{"formula": "IrO4Pa", "sg": "Cc, no. 9", "xc": "ML-r2SCAN", "predicted dE_g/d ln V [eV]": -1.02}
{"formula": "Mg2GaNbO6", "sg": "R3", "xc": "ML-r2SCAN shifted to the HSE06 gap", "direct-transition absorption onset at α = 10 × 10⁴ cm⁻¹ [eV]": 5.43}
{"formula": "Ba2Bi3P2Sr5", "sg": "I4/mmm, no. 139", "xc": "ML-r2SCAN+rVV10", "σ_abs/V for a small spherical nanoparticle in water at λ = 700–1350 nm [μm²/μm³]": 3.37}
{"formula": "Ni3Ta2Zn", "sg": "P4mm, no. 99", "xc": "ML-r2SCAN", "hyperbolic window width [eV]": 0.000}